Estimates for ideal, clean interfaces

Nb₃Sn(110) (Pm3̄n) on top of Cu₃Sn(100) (Pmmn) was studied in ML-estimated r2SCAN+rVV10, where its work of separation equals 3.68 J/m^2.

ScGe(111) (Cmcm) on top of Mo(110) (Im3̄m) was studied in ML-estimated r2SCAN+rVV10, where its work of separation equals 3.82 J/m^2.

LaGa₂(0001) (P6/mmm) on top of CsBr(110) (Pm3̄m) was studied in ML-estimated r2SCAN+rVV10 (remark: this method failed a lab check: work of separation), where its work of separation equals 0.46 J/m^2.

Pm(0001) (P6₃/mmc) on top of Ti₅Al₂C₃(0001) (R3̄m) was studied in ML-estimated r2SCAN+rVV10, where its work of separation equals 2.91 J/m^2.